{"compound": "Sb(01-12)/ML WSe2", "method": "ML-r2SCAN+rVV10 with HSE06 band edges", "remark": "this method failed a lab check", "electron Schottky barrier [eV]": 0.8}
{"compound": "monolayer PbI2 on Ir(111)", "method": "ML-r2SCAN+rVV10 with HSE06 band edges", "remark": "this method failed a lab check", "electron Schottky barrier [eV]": 0.4}
{"compound": "Mo(110)/ML Bi2Te3", "method": "ML-r2SCAN+rVV10 with HSE06 band edges", "remark": "this method failed a lab check", "electron Schottky barrier [eV]": -0.7}
{"compound": "TaN(110)/ML SnS", "method": "ML-r2SCAN+rVV10 with HSE06 band edges", "remark": "this method failed a lab check", "electron Schottky barrier [eV]": 1.1}
{"compound": "TiTe2/ML α-In2Se3 (octahedral In down)", "method": "ML-r2SCAN+rVV10 with HSE06 band edges", "remark": "this method failed a lab check", "electron Schottky barrier [eV]": -0.1}
{"compound": "HfSiS/ML GeS", "method": "ML-r2SCAN+rVV10 with HSE06 band edges", "remark": "this method failed a lab check", "electron Schottky barrier [eV]": 1.5}
{"compound": "monolayer h-BN on ZrTe2", "method": "ML-r2SCAN+rVV10 with HSE06 band edges", "remark": "this method failed a lab check", "electron Schottky barrier [eV]": 3.9}
{"compound": "Ti2CCl2/ML PdSe2", "method": "ML-r2SCAN+rVV10 with HSE06 band edges", "remark": "this method failed a lab check", "electron Schottky barrier [eV]": 1.0}
{"compound": "Ta(110)/ML ZrS2", "method": "ML-r2SCAN+rVV10 with HSE06 band edges", "remark": "this method failed a lab check", "electron Schottky barrier [eV]": 0.7}
{"compound": "TiTe2/ML Bi2Se3", "method": "ML-r2SCAN+rVV10 with HSE06 band edges", "remark": "this method failed a lab check", "electron Schottky barrier [eV]": -0.4}
{"compound": "CoSi2(111)/ML PbI2", "method": "ML-r2SCAN+rVV10 with HSE06 band edges", "remark": "this method failed a lab check", "electron Schottky barrier [eV]": 0.7}
{"compound": "Sb(0001)/ML WS2", "method": "ML-r2SCAN+rVV10 with HSE06 band edges", "remark": "this method failed a lab check", "electron Schottky barrier [eV]": 0.4}
{"compound": "Nb(100)/ML MoS2", "method": "ML-r2SCAN+rVV10 with HSE06 band edges", "remark": "this method failed a lab check", "electron Schottky barrier [eV]": 0.8}
{"compound": "NbC(100)/ML BiOBr", "method": "ML-r2SCAN+rVV10 with HSE06 band edges", "remark": "this method failed a lab check", "electron Schottky barrier [eV]": -0.6}
{"compound": "ZrC(100)/ML BiOCl", "method": "ML-r2SCAN+rVV10 with HSE06 band edges", "remark": "this method failed a lab check", "electron Schottky barrier [eV]": -0.4}
{"compound": "Pt(111)/ML WSe2", "method": "ML-r2SCAN+rVV10 with HSE06 band edges", "remark": "this method failed a lab check", "electron Schottky barrier [eV]": 1.2}
{"compound": "Ir(100)/ML PdS2", "method": "ML-r2SCAN+rVV10 with HSE06 band edges", "remark": "this method failed a lab check", "electron Schottky barrier [eV]": 0.7}
{"compound": "Mg(10-10)/ML MoSe2", "method": "ML-r2SCAN+rVV10 with HSE06 band edges", "remark": "this method failed a lab check", "electron Schottky barrier [eV]": 0.5}
{"compound": "PdBi2/ML GeS", "method": "ML-r2SCAN+rVV10 with HSE06 band edges", "remark": "this method failed a lab check", "electron Schottky barrier [eV]": 0.8}
{"compound": "TiN(100)/ML HfSe2", "method": "ML-r2SCAN+rVV10 with HSE06 band edges", "remark": "this method failed a lab check", "electron Schottky barrier [eV]": 0.1}
{"compound": "Pd(111)/ML GaTe", "method": "ML-r2SCAN+rVV10 with HSE06 band edges", "remark": "this method failed a lab check", "electron Schottky barrier [eV]": 1.0}
{"compound": "VS2/ML GaTe", "method": "ML-r2SCAN+rVV10 with HSE06 band edges", "remark": "this method failed a lab check", "electron Schottky barrier [eV]": 1.6}
{"compound": "Cu(100)/ML antimonene", "method": "ML-r2SCAN+rVV10 with HSE06 band edges", "remark": "this method failed a lab check", "electron Schottky barrier [eV]": 0.7}
{"compound": "monolayer MoTe2 on TiSe2", "method": "ML-r2SCAN+rVV10 with HSE06 band edges", "remark": "this method failed a lab check", "electron Schottky barrier [eV]": 1.4}